Values estimated by a neural network for possibly hypothetical materials.

ML-r²SCAN run on Nb2Mo3Si [P63/mmc] finished: bulk modulus = 232 GPa
ML-r²SCAN run on tetragonal La2PtO2 [I4/mmm], (103) face, from the bulk band edges finished: ionization potential = 3.6 eV
ML-r²SCAN run on AlP (110) contacted by Zr5Pb3 finished: interface energy = 0.1 J/m²
ML-r²SCAN+rVV10 run on Ce (001) coating on SrF2 (111) (remark: this method failed a lab check) finished: work of separation = 0.6 J/m²